Estimated by a model fitted to DFT

ZnTe in F-43m, +2 state of S_Te bound to a nearest-neighbour Te vacancy, zinc-blende; ML-predicted r2SCAN; migration barrier: 1.43 eV
HfO2, interstitially diffusing W in the +1 charge state, monoclinic; estimated r2SCAN; rate-limiting migration barrier: 3 eV
SiC in P63mc, As_C-V_C pair in charge state -1, 4H; surrogate r2SCAN; migration barrier: 3.83 eV
ZnSe in F-43m, diffusing Ru interstitials in charge state +3, zinc-blende; ML-HSE06; migration barrier: 1.18 eV
AlAs in F-43m, vacancy-mediated O_As (V_As partner), q = +2, zinc-blende; estimated HSE06; migration barrier: 2.65 eV
zinc-blende ZnS, Si interstitial with charge 0; surrogate r2SCAN; long-range migration barrier: 0.78 eV
Ge in Fd-3m, Re_Ge–V_Ge pair carrying total charge 0, diamond-cubic; estimated r2SCAN; migration enthalpy: 1.46 eV
zinc-blende CdTe, Nb on Cd moving with a neighbouring V_Cd with charge +1; ML-HSE06; migration barrier: 1.55 eV
Al2O3 in R-3c, interstitial Co diffusion, corundum, charge +2; estimated HSE06; migration energy: 3.07 eV
In2O3 in Ia-3, Ta migration by the vacancy mechanism, bixbyite, on In's site, paired with a vacancy of In, charge -1; surrogate r2SCAN; long-range migration barrier: 3.18 eV
rhombohedral YOF, diffusion of interstitial vanadium, 1+ charge state; ML-predicted r2SCAN meta-GGA; migration barrier: 1.54 eV
TiSi2 in Fddd, O_Si–V_Si complex, C54; surrogate r2SCAN; energy barrier for diffusion (excluding formation): 1.2 eV
Y2O3 in Ia-3, interstitial B atoms with charge -1, bixbyite; estimated HSE06; migration energy: 2.06 eV
In0.5Ga0.5As, with In and Ga in alternate (001) planes (the real alloy is mostly random), interstitial Mn atoms [+1]; estimated r2SCAN; diffusion barrier: 0.44 eV
ZrO2 in P42/nmc, migration of interstitial Fe, tetragonal, charge +3; estimated r2SCAN; migration barrier: 1.93 eV
LiTaO3, -2 state of the S interstitial, rhombohedral; ML-HSE06; kinetic barrier to long-range diffusion: 1.21 eV
C in Fd-3m, Ni in interstitial configuration in charge state +1, diamond-cubic; estimated HSE06; migration enthalpy: 0.39 eV
NiSi2 in Fm-3m, lithium hopping via vacancies, fluorite-type, on Ni's site, paired with a vacancy of Ni; ML-r2SCAN; migration barrier: 3.22 eV
SiGe, ordered as zinc blende (the real alloy is random), mobile interstitial Cd [0]; ML-estimated r2SCAN; migration enthalpy: 0.88 eV
MoS2, interstitial P atoms in the +1 charge state, bulk 2H; ML-predicted HSE06; activation energy for migration: 0.94 eV
zinc-blende BAs, diffusing Ca interstitials with charge +2; estimated HSE06; hopping barrier for long-range diffusion: 1.98 eV
rock-salt ZrN, Si_N + V_N complex; ML-r2SCAN; rate-limiting migration barrier: 4 eV
GaP in F-43m, Br migration by the interstitial mechanism, zinc-blende, charge -1; ML-estimated r2SCAN; migration enthalpy: 0.98 eV
TiO2 in P42/mnm, vacancy-mediated F_O (V_O partner) in the +3 charge state, rutile; ML-predicted r2SCAN; migration enthalpy: 1.03 eV